Estimated by a model fitted to DFT

R-3m PtCoO2(0001) on Fd-3m PrMg2(111)
functional: estimated r2SCAN+rVV10
work of separation: 5.35 J/m²

P4/mbm Hf3Si2(110) on P63/mmc WS2(0001)
functional: estimated r2SCAN+rVV10
remark: this method failed a lab check: work of separation
work of separation: 1.58 J/m²

Fm-3m Rh2P(100) on Pbam Ru5Si3(010)
functional: estimated r2SCAN+rVV10
work of separation: 4.54 J/m²

P4132 Ta3Al2C(100) on I4/mmm Ba2HfS4(001)
functional: estimated r2SCAN+rVV10
remark: this method failed a lab check: work of separation
work of separation: 1.7 J/m²